Estimated by a model fitted to DFT

Calculations on holmium monotelluride (100) (Fm-3m) on a NdCd(100) (Pm-3m) substrate with surrogate r2SCAN+rVV10 yield a work of separation of 1.33 J m⁻².

Calculations on tantalum carbide (100) (Fm-3m) on a HfRu(110) (Pm-3m) substrate with surrogate r2SCAN+rVV10 yield a work of separation of 3.44 J m⁻².

With surrogate r2SCAN+rVV10, we obtain for strontium stannate (010) (Pnma) on a tantalum oxynitride (100) (P2_1/c) substrate a work of separation of 1.2 J m⁻².

Calculations on Pd7Se4(010) (P2_12_12) on a copper(111) (Fm-3m) substrate with surrogate r2SCAN+rVV10 yield a work of separation of 2.44 J m⁻².

Calculations on technetium(0001) (P6_3/mmc) on a potassium zinc fluoride (110) (Pm-3m) substrate with surrogate r2SCAN+rVV10 (remark: this method failed a lab check: work of separation) yield a work of separation of 0.94 J m⁻².

With surrogate r2SCAN+rVV10, we obtain for yttrium diboride (11-20) (P6/mmm) on a LaRh2(100) (Fd-3m) substrate a work of separation of 3.15 J m⁻².

With surrogate r2SCAN+rVV10, we obtain for SrPd2(110) (Fd-3m) on a MgPd(110) (Pm-3m) substrate a work of separation of 2.33 J m⁻².

With surrogate r2SCAN+rVV10, we obtain for thallium(10-10) (P6_3/mmc) on a lead selenide (100) (Fm-3m) substrate (remark: this method failed a lab check: work of separation) a work of separation of 0.56 J m⁻².

Calculations on YPt2(110) (Fd-3m) on a SiGe(110) (F-43m) substrate with surrogate r2SCAN+rVV10 (remark: this method failed a lab check: work of separation) yield a work of separation of 2.69 J m⁻².

With surrogate r2SCAN+rVV10, we obtain for Hf3Si2(110) (P4/mbm) on a pentatungsten trisilicide (101) (I4/mcm) substrate a work of separation of 4.91 J m⁻².

Calculations on Fm-3m TbTe(100) on Pm-3m YZn(111) with surrogate r2SCAN+rVV10 yield a work of separation of 1.44 J m⁻².

With surrogate r2SCAN+rVV10, we obtain for Pm-3m RuAl(110) on Pm-3m Ti3InN(110) a work of separation of 4.74 J m⁻².

With surrogate r2SCAN+rVV10, we obtain for niobium iron antimonide (110) (F-43m) on a zinc chromite (110) (Fd-3m) substrate a work of separation of 2.49 J m⁻².

With surrogate r2SCAN+rVV10, we obtain for technetium(0001) (P6_3/mmc) on a calcium sulfate (010) (Cmcm) substrate (remark: this method failed a lab check: work of separation) a work of separation of 0.5 J m⁻².

Calculations on molybdenum dioxide (100) (P4_2/mnm) on a Co2FeAl(110) (Fm-3m) substrate with surrogate r2SCAN+rVV10 yield a work of separation of 1.73 J m⁻².

With surrogate r2SCAN+rVV10, we obtain for P63/mmc Ti(0001) on P-31m CaSb2O6(10-12) (remark: this method failed a lab check: work of separation) a work of separation of 5.55 J m⁻².

With surrogate r2SCAN+rVV10, we obtain for osmium(10-10) (P6_3/mmc) on a nickel(100) (Fm-3m) substrate a work of separation of 4.96 J m⁻².

With surrogate r2SCAN+rVV10, we obtain for TiTc(110) (Pm-3m) on a zinc diselenide (110) (Pa-3) substrate (remark: this method failed a lab check: work of separation) a work of separation of 3.08 J m⁻².

With surrogate r2SCAN+rVV10, we obtain for copper(110) (Fm-3m) on a LaGa2(10-11) (P6/mmm) substrate a work of separation of 2.39 J m⁻².

With surrogate r2SCAN+rVV10, we obtain for molybdenum diphosphide (010) (Cmc2_1) on a PrHg(110) (Pm-3m) substrate a work of separation of 2.16 J m⁻².

Calculations on Fm-3m CdF2(110) on Fdd2 Au2O3(110) with surrogate r2SCAN+rVV10 yield a work of separation of 1.65 J m⁻².

Calculations on Pnma CaSnO3(001) on P4mm PbTiO3(100) with surrogate r2SCAN+rVV10 yield a work of separation of 1.91 J m⁻².

With surrogate r2SCAN+rVV10, we obtain for tungsten mononitride (10-10) (P-6m2) on a LaRu2(111) (Fd-3m) substrate a work of separation of 2.34 J m⁻².

Calculations on Co2MnSn(111) (Fm-3m) on a palladium ditelluride (0001) (P-3m1) substrate with surrogate r2SCAN+rVV10 yield a work of separation of 2.59 J m⁻².

Calculations on Fm-3m Ca(111) on P63/mmc Mo2GaC(0001) with surrogate r2SCAN+rVV10 yield a work of separation of 2.48 J m⁻².

Calculations on FeNi3(111) (Pm-3m) on an yttrium hexaboride (111) (Pm-3m) substrate with surrogate r2SCAN+rVV10 yield a work of separation of 3.12 J m⁻².

With surrogate r2SCAN+rVV10, we obtain for Fm-3m ThSe(100) on Ccce AuSn4(110) a work of separation of 1.67 J m⁻².

Calculations on TbMg(100) (Pm-3m) on a PtIn2(111) (Fm-3m) substrate with surrogate r2SCAN+rVV10 yield a work of separation of 2.53 J m⁻².

With surrogate r2SCAN+rVV10, we obtain for P4/nmm Ta2Se(001) on Fm-3m Co2MnSi(111) a work of separation of 1.68 J m⁻².

With surrogate r2SCAN+rVV10, we obtain for Cu2ZnGeTe4(001) (I-4) on an AgLaOS(001) (P4/nmm) substrate a work of separation of 1.37 J m⁻².

With surrogate r2SCAN+rVV10, we obtain for CaAg(111) (Cmcm) on an YPt3(110) (Pm-3m) substrate a work of separation of 3.31 J m⁻².

Calculations on chromium dioxide (101) (P4_2/mnm) on a calcium hexafluoroplatinate (01-12) (R-3) substrate with surrogate r2SCAN+rVV10 (remark: this method failed a lab check: work of separation) yield a work of separation of 1 J m⁻².